Predictions of a model fitted to DFT for possibly hypothetical materials (not first-principles results).

| formula | method | remark | W_sep [J/m²] |
|---|---|---|---|
| TiAlN₂(001) [rock salt (100)] with a NbP(103) overlayer | ML-r2SCAN+rVV10 | this method failed a lab check | 2.31 |